# A fitted model's guesses for materials that may not exist

Calculations on amorphous Ga₁₁Sb₂₁Se₅₆S₁₂ (at.%) with ML-r²SCAN+D3 (remark: a learned potential made the glass) yield a ΔE_f of -0.23 eV/atom.
With ML-DFT-r2SCAN, we obtain for amorphous Al₀.₄₇Si₀.₄₁La₀.₁₂O₀.₉₁N₀.₅₃ (remark: a learned potential made the glass) a ΔE_f of -2.38 eV/atom.